# Neural-network predictions for known or invented materials

With ML-r2SCAN+U, we obtain for PtPO4 in Cmcm a vibrational contribution to the free energy at 1000 K of -155 meV/atom. With ML-r2SCAN+rVV10, we obtain for triclinic Ni2Sn3O5 in P1, no. 1 a vibrational contribution to the free energy at 1000 K of -283 meV/atom. Calculations on tetragonal NaBiOTe in P4/nmm, no. 129 with ML-r²SCAN yield a vibrational contribution to the free energy at 1000 K of -444 meV/atom. Calculations on hexagonal SrAlCu3Hg2 in P63/mmc, no. 194 with ML-r²SCAN yield a vibrational contribution to the free energy at 1000 K of -488 meV/atom. With ML-r²SCAN, we obtain for hexagonal CsYSc4Zr2N8 in P63/mmc, no. 194 a vibrational contribution to the free energy at 1000 K of -216 meV/atom. With ML-r2SCAN+rVV10, we obtain for Sr2TeS2 in Cc a vibrational contribution to the free energy at 1000 K of -447 meV/atom. Calculations on SrAlAsS in P31m with ML-r2SCAN+rVV10 yield a vibrational contribution to the free energy at 1000 K of -364 meV/atom. With ML-r²SCAN, we obtain for Pb3O4 in P42/mbc a vibrational contribution to the free energy at 1000 K of -347 meV/atom.